Rough figures, taken from calculations and perturbed at random

Calculations on the nitrogen–nitrogen complex (N_O–N_O) in baddeleyite-type HfO₂ with approximate DFT-HSE06 (remark: N_O–N_O(+6) may not be converged) yield a pair binding energy for N_O²⁺ + N_O⁴⁺ ⇌ (N_O–N_O)⁶⁺ (energy released on pairing) of 1.58 eV.

Calculations on the nitrogen–vacancy complex (N_C–V_Si) in zincblende SiC with approximate DFT-HSE06 yield a (0/-) CTL below the CBM of 0.71 eV.

Calculations on the silicon–titanium complex (Si_Al–Ti_Al) in α-Al₂O₃ with approximate DFT-HSE06 yield a pair binding energy for Si_Al⁺ + Ti_Al⁰ ⇌ (Si_Al–Ti_Al)⁺ (energy released on pairing) of 0.33 eV.

Calculations on the gold–selenium complex (Au_Si–Se_Si) in Si with approximate DFT-HSE06 yield a (+/0) CTL above the VBM of 0.72 eV.

Calculations on a substitutional barium impurity at the zirconium site in monoclinic ZrO₂ with approximate DFT-HSE06 (remark: the host may rearrange around Ba_Zr(+1); a lower state of Ba_Zr(+1) may be missing; the host may rearrange around Ba_Zr(0)) yield a (+/0) CTL above the VBM of 0.55 eV.

With approximate DFT-HSE06, we obtain for Cl on O's site next to Mg on Ga's site in beta-Ga2O3 (space group C2/m) a pair binding energy for Cl_O⁺ + Mg_Ga⁰ ⇌ (Cl_O–Mg_Ga)⁺ (energy released on pairing) of 0.19 eV.

With approximate DFT-HSE06, we obtain for the vacancy–hydrogen complex (V_O–Hᵢ) in wurtzite BeO (space group #186) a pair binding energy for V_O²⁺ + Hᵢ⁺ ⇌ (V_O–Hᵢ)³⁺ (energy released on pairing) of -1.1 eV.

Calculations on W on Hf's site next to Y on Hf's site in HfZrO4 (space group Pc) (an ordered alloy) with approximate DFT-HSE06 yield a (-/2-) CTL above the VBM of 4.66 eV.

With approximate DFT-HSE06, we obtain for the copper–nitrogen complex (Cu_Zn–N_O) in ZnO (remark: the host may rearrange around N_O(+3)) a pair binding energy for Cu_Zn⁰ + N_O³⁺ ⇌ (Cu_Zn–N_O)³⁺ (energy released on pairing) of 0.79 eV.

Calculations on the oxygen–sulfur complex (O_N–S_N) in GaN with approximate DFT-HSE06 yield a pair binding energy for O_N⁺ + S_N⁺ + 2 e⁻ ⇌ (O_N–S_N)⁰ (energy released on pairing) of -0.05 eV.

With approximate DFT-HSE06, we obtain for the carbon–zirconium complex (C_N–Zr_Al) in AlN a pair binding energy for C_N⁺ + Zr_Al⁺ + h⁺ ⇌ (C_N–Zr_Al)³⁺ (energy released on pairing) of -0.3 eV.

With approximate DFT-HSE06, we obtain for the boron–sodium complex (B_Si–Naᵢ) in α-quartz SiO₂ (space group #154) a pair binding energy for Fermi energy at the valence band edge (energy released on pairing) of 0.78 eV.

With approximate DFT-HSE06, we obtain for the silicon–vacancy complex (Si_Sc–V_Sc) in cubic Sc₂O₃ (space group #206) (remark: the host may rearrange around Si_Sc–v_Sc(+1)) a (+/2-) CTL above the VBM of 1.55 eV.